Output of a DFT surrogate for known or invented materials

When PdNi₃Cu₁₂Zr₂ (Fmm2) is calculated with ML-r²SCAN (remark: probably metallic, and in good metals electrons carry most of the heat), the κ_min is 1.08 W/m·K.
When Sn₃AuSr₂ (Fmmm) is calculated with ML-r²SCAN, the ρλ is 63.2 ×10⁻¹⁶ Ω m².
We ran ML-r²SCAN on Pd₅ZrSc₄ (P4/mmm) and found that its resistivity–mean free path product along the best axis is 8.1 ×10⁻¹⁶ Ω m².
When libethenite-type Zn₂PO₅H is calculated with ML-r²SCAN, the vibrational contribution to the free energy at 100 K is 105.2 meV per atom.
We ran ML-r²SCAN on GaRu₅Mg₂Se₂ (P4/mbm) and found that its ε″ (interband, 1.25 eV) is 19.3.
When TbCu2In (Fm-3m) is calculated with ML-r²SCAN, the fraction of daylight transmitted by a 10-nm-thick film is 27.2 %.
When LaZr3Cu6As8Au2 (Pm) is calculated with ML-r²SCAN, the worst-axis resistivity scaling figure of merit ρ_0 × λ is 119 ×10⁻¹⁶ Ω m².
We ran ML-r2SCAN+rVV10 on Sc₂La₅CaSe₈ (Immm) and found that its reflectance (λ = 650 nm) is 34.6 %.